Estimates from a network trained on simulations for known or invented materials (not first-principles results).

an ML model of the study of a defect (r²SCAN, against HSE06's band edges) gives Co in an interstitial position (Co_i) in SiC in P63mc, #186 (remark: further charges may be stable) a defect formation energy for a midgap Fermi level, minimized over the allowed atomic chemical potentials of 5.36 eV.